Machine-learning estimates, not calculations

compound	symmetry	case	functional	result
4H-carborundum	-	antisite Si on the C sublattice neighboring Cl at an interstitial site (Si$_\text{C}$–Cl$_\text{i}$)	estimated DFT-HSE06	E$_{bind}$ (energy cost of separating the pair) for (Si$_\text{C}$-Cl$_\text{i}$)$^{3+}$ formed from Si$_\text{C}^{+}$ + Cl$_\text{i}^{+}$ + h⁺ 1.05 eV
m-hafnium dioxide	-	Cr at an interstitial site neighboring an O self-interstitial (Cr$_\text{i}$–O$_\text{i}$)	estimated DFT-HSE06	E$_{bind}$ (energy cost of separating the pair) for (Cr$_\text{i}$-O$_\text{i}$)$^{0}$ formed from Cr$_\text{i}^{2+}$ + O$_\text{i}^{2-}$ 1.65 eV
CuAu-I ordered In$_{0.5}$Ga$_{0.5}$As	-	substitutional Al on the Ga site neighboring antisite Ga on the As sublattice (AlGa–GaAs), chemically ordered alloy	estimated DFT-HSE06	E$_{bind}$ (energy cost of separating the pair) for Fermi energy at the conduction band edge -0.07 eV
elemental silicon	-	Bi on a lattice site neighboring Li at an interstitial site (Bi$_\text{Si}$–Li$_\text{i}$)	estimated DFT-HSE06	E$_{bind}$ (energy cost of separating the pair) for neutral defects 0.18 eV
ordered Hf$_{0.5}$Zr$_{0.5}$O$_2$	Pc	substitutional As on the Hf site neighboring substitutional Ga on the Zr site (AsHf–GaZr), chemically ordered alloy	estimated DFT-HSE06	E$_{bind}$ (energy cost of separating the pair) for (As$_\text{Hf}$-Ga$_\text{Zr}$)$^{4-}$ formed from As$_\text{Hf}^{3-}$ + Ga$_\text{Zr}^{-}$ -0.02 eV
BN	F-43m	Al on B's site next to Cd on B's site	surrogate DFT-HSE06	E$_{bind}$ (energy cost of separating the pair) for Fermi energy at the conduction band edge -0.3 eV
beta-gallia	C2/m	substitutional Ge on the Ga site neighboring C at an interstitial site (Ge$_\text{Ga}$–C$_\text{i}$)	ML-predicted DFT-HSE06	E$_{bind}$ (energy cost of separating the pair) for (Ge$_\text{Ga}$-C$_\text{i}$)$^{-}$ formed from Ge$_\text{Ga}^{+}$ + C$_\text{i}^{0}$ + 2 e⁻ 0.18 eV
gallium mononitride	-	substitutional Ag on the Ga site neighboring substitutional F on the N site (AgGa–FN)	ML-estimated DFT-HSE06	E$_{bind}$ (energy cost of separating the pair) for (Ag$_\text{Ga}$-F$_\text{N}$)$^{0}$ formed from Ag$_\text{Ga}^{2-}$ + F$_\text{N}^{2+}$ 2.86 eV
ZrSiO4	I41/amd	Ba on Si's site next to Sc on Zr's site	estimated DFT-HSE06	E$_{bind}$ (energy cost of separating the pair) for (Ba$_\text{Si}$-Sc$_\text{Zr}$)$^{2+}$ formed from Ba$_\text{Si}^{2+}$ + Sc$_\text{Zr}^{0}$ 0.81 eV
α-quartz silicon(IV) oxide	-	substitutional As on the Si site neighboring substitutional K on the Si site (AsSi–KSi)	ML-DFT-HSE06	E$_{bind}$ (energy cost of separating the pair) for (As$_\text{Si}$-K$_\text{Si}$)$^{0}$ formed from As$_\text{Si}^{+}$ + K$_\text{Si}^{-}$ 2.02 eV
alpha-SnO	P4/nmm	B on Sn's site next to interstitial H	ML-DFT-HSE06	E$_{bind}$ (energy cost of separating the pair) for (B$_\text{Sn}$-H$_\text{i}$)$^{2+}$ formed from B$_\text{Sn}^{+}$ + H$_\text{i}^{+}$ 0.53 eV
alpha-aluminium oxide	R-3c	substitutional Be on the Al site neighboring substitutional Si on the Al site (BeAl–SiAl)	estimated DFT-HSE06	E$_{bind}$ (energy cost of separating the pair) for Fermi energy at the conduction band edge -0.57 eV
germanium	-	As on a lattice site neighboring N at an interstitial site (As$_\text{Ge}$–N$_\text{i}$)	ML-DFT-HSE06	E$_{bind}$ (energy cost of separating the pair) for neutral defects 0.91 eV
2H-WS2	P63/mmc	N on S's site next to Ti on W's site	ML-estimated DFT-HSE06	E$_{bind}$ (energy cost of separating the pair) for neutral defects 0.26 eV
aluminium nitride	-	substitutional Mn on the Al site neighboring a N-site vacancy (MnAl–VN)	estimated DFT-HSE06	E$_{bind}$ (energy cost of separating the pair) for (Mn$_\text{Al}$-V$_\text{N}$)$^{+}$ formed from Mn$_\text{Al}^{0}$ + V$_\text{N}^{+}$ 0.96 eV
gallium monoarsenide	-	substitutional La on the Ga site neighboring substitutional Si on the Ga site (LaGa–SiGa)	surrogate DFT-HSE06	E$_{bind}$ (energy cost of separating the pair) for neutral defects 0.13 eV
monoclinic ZrO2	P21/c	Ag on Zr's site next to Nb on Zr's site	ML-predicted DFT-HSE06	E$_{bind}$ (energy cost of separating the pair) for neutral defects 3.26 eV
cuprite (dicopper oxide)	-	substitutional Cl on the O site neighboring substitutional Sn on the Cu site (ClO–SnCu)	ML-DFT-HSE06	E$_{bind}$ (energy cost of separating the pair) for (Cl$_\text{O}$-Sn$_\text{Cu}$)$^{0}$ formed from Cl$_\text{O}^{-}$ + Sn$_\text{Cu}^{+}$ 0.89 eV
rutile tin(IV) oxide	P4$_2$/mnm	substitutional Ga on the Sn site neighboring substitutional Mg on the Sn site (GaSn–MgSn)	ML-DFT-HSE06	E$_{bind}$ (energy cost of separating the pair) for (Ga$_\text{Sn}$-Mg$_\text{Sn}$)$^{3-}$ formed from Ga$_\text{Sn}^{-}$ + Mg$_\text{Sn}^{2-}$ -0.73 eV
beta-trisilicon tetranitride	-	substitutional Ca on the Si site neighboring substitutional Sb on the Si site (CaSi–SbSi)	surrogate DFT-HSE06	E$_{bind}$ (energy cost of separating the pair) for neutral defects 3.84 eV